Output of a DFT surrogate for known or invented materials.

Calculations on monoclinic strontium indate (SrIn2O4) in P2_1/c with ML-r²SCAN (remark: without LO-TO splitting) yield an ω_max(Γ) of 659 cm-1.

With ML-r2SCAN+rVV10, we obtain for hexagonal Cs3Nb2I9 in P6_3/mmc (remark: without LO-TO splitting) an ω_max(Γ) of 217 cm-1.

With ML-r2SCAN+U, we obtain for orthorhombic BaMoOCl4 in Pbcm (remark: without LO-TO splitting) an ω_max(Γ) of 776 cm-1.

With ML-r²SCAN, we obtain for rhombohedral Cs4Rb4InAgI6 in R3 (remark: without LO-TO splitting) an ω_max(Γ) of 134 cm-1.